Estimates for ideal, clean interfaces

Fm-3m HfN(100) on P6/mmm ScB2(0001) | surrogate r2SCAN+rVV10 | work of separation: 4.02 J/m²
cubic ScSb(100)/cubic LaPb$_3$(110) stack | surrogate r2SCAN+rVV10 | work of separation: 1 J/m²
kesterite Cu$_2$ZnSnS$_4$(100)/cubic AlP(100) stack | surrogate r2SCAN+rVV10 | work of separation: 3.22 J/m²
cubic Ni$_3$Ge(111)/fluorite CaF$_2$(111) stack | surrogate r2SCAN+rVV10 (remark: this method failed a lab check: work of separation) | work of separation: 0.43 J/m²